compound; space group; system; method; remark; result
CsSrAl3O6; P321; -; ML-r²SCAN; -; compression modulus 93 GPa
CdGaSbS; R3m; migration of the Cd vacancy, ion charge: 2, path: the easiest; ML-HSE06 on a learned potential's paths; -; migration barrier Em 0.82 eV
CdZn2PBr3; Pm; -; ML-r2SCAN+rVV10; -; predicted band gap Eg 1.99 eV
interface of Sn0.125Ge0.875 with Ge0.375Si0.625 on a (001) As substrate; -; -; ML-HSE06 + SOC; this method failed a lab check; valence band offset ΔEv (positive if lower in the second layer) 0.67 eV
P63/mmc Cd(0001) on Fm-3m PbS(100); -; -; ML-r2SCAN+rVV10 with HSE06 band edges; this method failed a lab check; Schottky barrier height for electrons -0.31 eV
β-Al1.25Ga0.75O3/β-Al0.75In0.25GaO3 on β-Al0.25Ga1.75O3(010); -; -; an ML model of a dielectric-dependent hybrid + SOC; this method failed a lab check; conduction band offset ΔEc (positive if lower in the first layer) -0.81 eV
NaCrGe2H3O9; I-42d; -; ML-HSE06; -; predicted band gap Eg 4.10 eV
Sc6Al3SbMo; F-43m; -; ML-PBEsol + SOC; -; bulk resistivity at room temperature 161 uOhm cm
P42/mnm CoF2(100) on P63/mmc InGaO3(11-20), fit 2; -; -; ML-r2SCAN+rVV10; this method failed a lab check; ideal work of separation 1.13 J m-2
La6Se4S2O3; Cmc2_1; -; ML-r²SCAN; without LO-TO splitting; ω_max(Γ) 443 cm⁻¹
CuSe6Cl2; P-1; -; ML-HSE06; -; predicted band gap Eg 1.42 eV
La3AsSe3; R3c; neutral Se monovacancy (VSe), Se-rich limit; ML-r²SCAN; -; formation energy E_f 4.30 eV